Surrogate-model predictions

* β-Ga2O3 (C2/m), substitutional Ba on the Ga site paired with I at a site normally held by O at nearest-neighbour distance: surrogate HSE06 fixed-charge binding energy for Ba_Ga(0) + I_O(+1) → Ba_Ga–I_O(+1) 0.89 eV
* monoclinic ZrO2 (P21/c), Be interstitial paired with a C_i interstitial: ML-predicted HSE06 binding energy (positive if they attract) (Be_i(+2) + C_i(-2) → Be_i–C_i(0)) 2.33 eV
* monoclinic HfO2, 1NN complex of a single Lu atom replacing Hf with O substituting for Hf: ML-HSE06 complex binding energy, Lu_Hf(-1) + O_Hf(-1) → Lu_Hf–O_Hf(-2) 0.32 eV
* InGaZnO4 (P2/m), Zr at a site normally held by Zn paired with Zr on the Zn sublattice at nearest-neighbour distance, an ordered alloy: ML-predicted HSE06 neutral-state association energy -0.93 eV
* α-SnO, magnesium atom occupying a tin site next to a zirconium atom occupying a tin site: ML-HSE06 binding energy (positive if they attract) (between neutral defects) 0.08 eV
* HfZrO4 (Pc), Al on Zr's site next to Sr on Hf's site, an ordered alloy: ML-estimated HSE06 Fermi-level-dependent binding energy at the conduction band's bottom 0.04 eV
* wurtzite GaN, interstitial Fe beside an Y atom occupying a Ga site: ML-estimated HSE06 fixed-charge binding energy for Y_Ga(0) + Fe_i(+1) → Y_Ga–Fe_i(+1) 0.2 eV
* rutile TiO2 (P42/mnm), nearest-neighbor pair of Si substituting for Ti and substitutional Mo on the Ti sublattice: estimated HSE06 binding energy (positive if they attract) (Mo_Ti(0) + Si_Ti(0) → Mo_Ti–Si_Ti(0)) 0.03 eV